Predictions of a model fitted to DFT for real and hypothetical materials

When CuRhHf4 (space group P4/mmm) is calculated with ML-DFT (r2SCAN), the mean linear thermal expansion at 300 K is 8.1 ppm/K.
When bilayer CaPtO3 is calculated with ML-r2SCAN+rVV10 (remark: this method failed a lab check), the work of separation is 0.435 J/m².
When a Zr2Si/AlAs(110) Schottky contact is calculated with ML-DFT (r2SCAN), the interface energy is 0.77 J/m².
We ran ML-DFT (r2SCAN) on MgCsAgBr4 (space group Pmc21) and found that its shear modulus is 8.1 GPa.
We ran ML-r2SCAN+rVV10 on ordered HgSe0.75S0.25 (space group Pmn21) (remark: without LO-TO splitting) and found that its top optical phonon is 253 cm-1.
When Al2Cr3O12 (aluminium chromate) (space group P21/c) is calculated with ML-r2SCAN+U+rVV10, the shear modulus is 36.0 GPa.
We ran ML-DFT (r2SCAN) on Ti6ThN2 (space group P21212) and found that its plasma frequency is 1.97 eV.
When the (10-1) facet of AgCu3La3 (space group C2/m) is calculated with ML-DFT (r2SCAN), the work function is 2.82 eV.
We ran ML-DFT (r2SCAN) on AcK3Sb2O6 (space group P-1) and found that its electronic permittivity by r2SCAN is 3.33.
When Al2PtTi6 (space group P-62m) is calculated with ML-PBEsol + SOC, the phonon-limited resistivity at 300 K is 77 μΩ cm.
When PtLu (space group Pm-3m) is calculated with ML-DFT (r2SCAN), the mean linear thermal expansion at 300 K is 12.3 ppm/K.
When GaPtFeMn (space group P-3m1) is calculated with ML-DFT (r2SCAN), the shear modulus is 47.2 GPa.
When a SmRh(100) contact to BiTaO4(010) is calculated with ML-r2SCAN+rVV10 with HSE06 band edges (remark: this method failed a lab check; 4f levels left out), the electron barrier is 0.99 eV.
We ran ML-r2SCAN+rVV10 with HSE06 band edges on the interface between Ni(111) and YTaO4(010) and found that its electron barrier is 1.24 eV.
When Mo4InNb8 (space group C2/m) is calculated with ML-DFT (r2SCAN), the phonon-limited resistivity at 300 K is 48 μΩ cm.
We ran ML-r2SCAN, quasi-harmonic to first order on Pd4OsBiAl5 (space group R3m) and found that its mean linear thermal expansion at 300 K by r2SCAN is 10.7 10⁻⁶/K.